Estimates, from a fitted model

ML-estimated fundamental gap [electron-volts]
Na2In3AgSe6 (C2/c), 1.78
BaEr2ZnS5, 2.69
Ba2Sr3Li8P6, 1.89
Gd2CuTe4O12 (P21/c, #14), 2.79
Cs2CuOS3, 1.56
Mn1.96Ca0.04SiO4, 5.14
Al0.9Ga0.1As0.72Sb0.28, 1.72
AgGa5S8, 2.89
magnesium indium chromium selenide Mg3In2Cr6Se15, 1.19
AgBr2FNa2 (Pnma, #62), 3.58
manganese zinc oxide Mn2.36Zn0.64O4, 1.95
strontium tin oxide SrSn2O6, 3.62
Sn0.99Ge0.01S, 1.13
Sr3B2S5.8Se0.2, 3.12
barium bismuth scandium sulfide Ba3BiScS6, 1.73
Cu1.92O0.78Cl0.075N0.225, 2.16